Estimates for ideal, clean interfaces

P-4m2 Ga2AsP(112) [zincblende (110)] on P63/mmc MoS2(0001) by ML-predicted r2SCAN+rVV10 -> interfacial work of separation 0.3 J/m^2
Pm-3m TiIr3(100) on Fd-3m YNi2(100) by ML-predicted r2SCAN+rVV10 -> interfacial work of separation 4.3 J/m^2
L12 CuAu3 (100) on a hexagonal Ti2GaC (0001) substrate by ML-predicted r2SCAN+rVV10 -> interfacial work of separation 4.3 J/m^2
orthorhombic BiTi8O7 (010) on a fcc Ac (100) substrate by ML-predicted r2SCAN+rVV10 -> interfacial work of separation 1.9 J/m^2
R-3m PtCoO2(0001) on P4/nmm LiOH(001) by ML-predicted r2SCAN+rVV10 (remark: this method failed a lab check: work of separation) -> interfacial work of separation 1.2 J/m^2
cubic KZnF3 (110) on a cubic K2SnCl6 (110) substrate by ML-predicted r2SCAN+rVV10 -> interfacial work of separation 0.3 J/m^2
Tl (0001)/Sb2O3 (100) by ML-predicted r2SCAN+rVV10 (remark: this method failed a lab check: a work of adhesion's change between two substrates) -> interfacial work of separation 0.2 J/m^2
Y (0001)/AlF3 (11−20) by ML-predicted r2SCAN+rVV10 (remark: this method failed a lab check: a work of adhesion's change between two substrates) -> interfacial work of separation 1.1 J/m^2
tetragonal BaWO4 (112) on a monoclinic Bi2O3 (10-1) substrate by ML-predicted r2SCAN+rVV10 -> interfacial work of separation 0.5 J/m^2
Ce(111) on Ni2B(101) (CuAl2 structure) by ML-predicted r2SCAN+rVV10 (remark: this method has passed no lab check, and failed one on pairs that react) -> interfacial work of separation 3.8 J/m^2
orthorhombic PtGe2 (010) on a trigonal CaZn2As2 (10-11) substrate by ML-predicted r2SCAN+rVV10 (remark: this method failed a lab check: work of separation) -> interfacial work of separation 0.8 J/m^2
orthorhombic antiperovskite Ba3GeO (010) on a cubic MgSe (100) substrate by ML-predicted r2SCAN+rVV10 -> interfacial work of separation 0.8 J/m^2
hexagonal NbSe2 (0001) on an orthorhombic LiC (112) substrate by ML-predicted r2SCAN+rVV10 (remark: this method failed a lab check: work of separation) -> interfacial work of separation 0.4 J/m^2
I4/mcm CuAl2(101) on Fd-3m Ge(100) by ML-predicted r2SCAN+rVV10 (remark: this method failed a lab check: work of separation) -> interfacial work of separation 1.7 J/m^2
Fm-3m LaSb(100) on P42/mnm V8N(100) by ML-predicted r2SCAN+rVV10 -> interfacial work of separation 2.4 J/m^2
Sr (111)/Na2O (111) by ML-predicted r2SCAN+rVV10 (remark: this method failed a lab check: a work of adhesion's change between two substrates) -> interfacial work of separation 0.4 J/m^2
I4/mmm Pa(101) on P42/mnm SnO2(101) by ML-predicted r2SCAN+rVV10 (remark: this method failed a lab check: work of separation) -> interfacial work of separation 6.8 J/m^2
cubic BaMoO3 (111) on a trigonal La2O3 (0001) substrate by ML-predicted r2SCAN+rVV10 (remark: this method failed a lab check: work of separation) -> interfacial work of separation 1.2 J/m^2
hexagonal TaB2 (10-11) on a hexagonal Hf2S (0001) substrate by ML-predicted r2SCAN+rVV10 -> interfacial work of separation 4.4 J/m^2
Pm-3m AuZn(110) on P63/mmc Nb2AlC(10-10) by ML-predicted r2SCAN+rVV10 -> interfacial work of separation 2.3 J/m^2
C40 NbGe2 (10-10) on an orthorhombic Nb3B4 (101) substrate by ML-predicted r2SCAN+rVV10 -> interfacial work of separation 3.9 J/m^2
cubic VN (100) on a cubic SrSe (100) substrate by ML-predicted r2SCAN+rVV10 (remark: this method failed a lab check: work of separation) -> interfacial work of separation 0.6 J/m^2
Ag (111)/K-terminated KMgF3 (001) by ML-predicted r2SCAN+rVV10 (remark: this method failed a lab check: a work of adhesion's change between two substrates) -> interfacial work of separation 0.3 J/m^2
tetragonal TiAl (101) on a rhombohedral Bi3Se4 (0001) substrate by ML-predicted r2SCAN+rVV10 -> interfacial work of separation 2.1 J/m^2